1. MoBaO4 (space group I41/amd), v_Mo, at the chemical potential limit most favorable to the defect: ML-r2SCAN with HSE06 band edges (remark: further charges may be stable) formation energy with Fermi level in mid gap 5.5 eV
2. C10H6ClNO2 (space group P21/c), (010)-oriented surface, from the bulk band edges: ML-r²SCAN ionization potential 5.6 eV
3. AgYBaS3 (space group Pccm): ML-r2SCANh (remark: without LO-TO splitting) highest zone-center phonon frequency 299 cm⁻¹
4. In0.4375Ga0.5625Sb/Al0.625Ga0.375As0.5Sb0.5 on GaSb(001): ML-HSE06 with spin–orbit coupling (remark: this method failed a lab check) hole barrier from the first layer into the second 0.5 eV